Estimated by a model fitted to DFT

crystal  theory  remark  result
VB(111) on Nb2C(100)  surrogate r2SCAN+rVV10  -  work of separation (WoS) 3.8 J m-2
Tc(10-10) on AuBr(001)  surrogate r2SCAN+rVV10  this method failed a lab check: work of separation  work of separation (WoS) 0.9 J m-2
Si(111) on HgCdTe2(001) [zincblende (100)]  surrogate r2SCAN+rVV10  -  work of separation (WoS) 1.33 J m-2
MoN(10-10) on ZrIr3(100)  surrogate r2SCAN+rVV10  -  work of separation (WoS) 4.98 J m-2
Pm-3m Ni3Ge(110) on P63mc ZnO(10-10)  surrogate r2SCAN+rVV10  this method failed a lab check: work of separation  work of separation (WoS) 2.18 J m-2
F-43m InAs(110) on Cmc21 K2Se3(100)  surrogate r2SCAN+rVV10  -  work of separation (WoS) 0.63 J m-2
Co2FeAl(110) on Ir2P(100)  surrogate r2SCAN+rVV10  -  work of separation (WoS) 5.28 J m-2
hexagonal La(0001) on MgBr2(0001)  surrogate r2SCAN+rVV10  this method failed a lab check: work of separation  work of separation (WoS) 0.37 J m-2
Ca(001)/V2C(110) (ζ-Fe2N type)  surrogate r2SCAN+rVV10  this method has passed no lab check, and failed one on pairs that react  interfacial cleavage energy 2.25 J m-2
KMgH3(110) on Na3AgO2(110)  surrogate r2SCAN+rVV10  -  work of separation (WoS) 0.74 J m-2
ScAl3(100) on LaPd3(100)  surrogate r2SCAN+rVV10  -  work of separation (WoS) 4.94 J m-2
Pm-3m ScAl3(100) on R-3m RbHoS2(0001)  surrogate r2SCAN+rVV10  this method failed a lab check: work of separation  work of separation (WoS) 0.25 J m-2